Estimated by a model fitted to DFT

When a CoSi (110)/AuI (001) junction is calculated with ML-estimated r2SCAN+rVV10 (remark: this method failed a lab check: work of separation), the work of separation is 0.4 J/m².

When a ScB2 (11-20)/SrZnO2 (001) junction is calculated with ML-estimated r2SCAN+rVV10 (remark: this method failed a lab check: work of separation), the work of separation is 2 J/m².

We ran ML-estimated r2SCAN+rVV10 on a TbTe (100)/GaO2H (100) junction (remark: this method failed a lab check: work of separation) and found that its work of separation is 0.9 J/m².

We ran ML-estimated r2SCAN+rVV10 on Pm-3m CuAu3(110) on Fm-3m TaN(100) and found that its work of separation is 2 J/m².